Neural-network predictions.

Calculations on Fe4CaSrO8 in Imm2 (at a temperature of 300 K) with ML-r2SCAN yield a lattice thermal conductivity κl in the absence of isotopic disorder of 1.66 W/(m·K). Calculations on Cu7BeK21Cs18Sb16 in Imma with ML-r2SCAN yield an isotopically pure average lattice thermal conductivity at 300 K (r2SCAN, BTE) of 0.319 W/(m·K). With ML-r2SCAN, we obtain for Sm3InO6 in Pca21 (temperature: 300) an isotopically pure average lattice thermal conductivity at 300 K (r2SCAN, BTE) of 3.9 W/(m·K). With ML-r2SCAN, we obtain for KPuP2O8 in C2/m (at a temperature of 300 K) a lattice thermal conductivity κl in the absence of isotopic disorder of 1.76 W/(m·K). With ML-r2SCAN, we obtain for W2SnZn4O12 in C2/c (temperature: 300) an isotopically pure average lattice thermal conductivity at 300 K (r2SCAN, BTE) of 4.1 W/(m·K). With ML-r²SCAN+rVV10, we obtain for chalcopyrite silver aluminum telluride (temperature: 300) an isotopically pure average lattice thermal conductivity at 300 K (r2SCAN, BTE) of 1.50 W/(m·K). Calculations on ZrCuTlSe3 in Cmcm (temperature: 300) with ML-r²SCAN+rVV10 yield an isotopically pure average lattice thermal conductivity at 300 K (r2SCAN, BTE) of 1.17 W/(m·K). Calculations on Ga3AsS3 in P2221 (at a temperature of 300 K) with ML-r²SCAN+rVV10 yield a lattice thermal conductivity κl in the absence of isotopic disorder of 11.4 W/(m·K). Calculations on Fe4As3PS16 in Pmma with ML-r2SCAN yield an isotopically pure average lattice thermal conductivity at 300 K (r2SCAN, BTE) of 2.66 W/(m·K). With ML-r2SCAN, we obtain for lanthanum oxyhydride (LaHO) in F-43m (temperature: 300) an isotopically pure average lattice thermal conductivity at 300 K (r2SCAN, BTE) of 21.2 W/(m·K). Calculations on Y7La2Sr3O16F in Cc (at a temperature of 300 K) with ML-r2SCAN yield a lattice thermal conductivity κl in the absence of isotopic disorder of 2.45 W/(m·K). Calculations on SnPdHf in P-4m2 (temperature: 300) with ML-r2SCAN yield an isotopically pure average lattice thermal conductivity at 300 K (r2SCAN, BTE) of 14.9 W/(m·K). With ML-r2SCAN, we obtain for Sn3Ba2O8 in C2/m (at a temperature of 300 K) a lattice thermal conductivity κl in the absence of isotopic disorder of 6.7 W/(m·K). With ML-r2SCAN, we obtain for Ag2Ba3Ge2Se5S3 in Pbca (temperature: 300) an isotopically pure average lattice thermal conductivity at 300 K (r2SCAN, BTE) of 0.50 W/(m·K). Calculations on Au2BaF8 in C2 (at a temperature of 300 K) with ML-r2SCAN yield a lattice thermal conductivity κl in the absence of isotopic disorder of 0.78 W/(m·K). Calculations on Ac2TeO6 in R-3c with ML-r2SCAN yield an isotopically pure average lattice thermal conductivity at 300 K (r2SCAN, BTE) of 4.1 W/(m·K).